Surrogate-model predictions for known or invented materials (not first-principles results):

## (102)-oriented Li3InAs2 surface in P4_2/nmc
ML-r2SCAN meta-GGA results
E_vac − E_VBM: 3.9 eV

## Zr in P6_3/mmc, isolated Ge solute atom
ML-r2SCAN meta-GGA results
ΔH_sol (elemental solute reference): -1.1 eV